- CaPm$_{2}$Te (space group P4/mmm): ML-DFT-r2SCAN bulk modulus 41.8 GPa
- SnGa$_{2}$ZnP$_{4}$ (space group I-4), temperature: 300: ML-DFT-r2SCAN κ$_{L}$ (avg., isotopically pure, 300 K, r2SCAN-BTE) 53 W/(m K)
- LaOF (space group R-3m), La-site Co (CoLa): ML-r2SCAN with HSE06 band edges (remark: further charges may be stable) transition level ε(0/−1) measured from the VBM 2.84 eV
- P6/mmm ScB2(10-11) on P-3m1 Mg3Nb6O11(11-20): ML-r2SCAN+rVV10 with HSE06 band edges (remark: this method failed a lab check) n-type SBH 0.51 eV
- ZrPt$_{3}$/AlSb(001) interface: ML-DFT-r2SCAN interface energy per unit area 0.30 J m⁻²
- amorphous Sb22Ti39W39: ML-r2SCAN with HSE06's shift (remark: a learned potential made the glass; this method failed a lab check) predicted Tauc gap energy E$_{T}$ 2.62 eV
- MgPrON (space group Pmc2$_{1}$): ML-DFT-r2SCAN m$_{e}$* 0.50 m_0
- Y$_{4}$Se$_{5}$S (space group Immm): ML-DFT-HSE06 predicted band gap 1.09 eV